| Formula | Space group | Theory | Ionization energy [eV] |
|---|---|---|---|
| (20-1) monoclinic BaAg2Se2 surface | C2/c | ML-r²SCAN+rVV10 | 4.71 |